Q: What does ML-r²SCAN give for the (01-12) surface of TiTa2C3 in P-3m1?
A: The electron work function is 3.6 eV.

Task: estimate the ML-HSE result for SrLaFeTiO6 in F-43m.
Answer: clamped-ion dielectric permittivity ε(∞) 5.2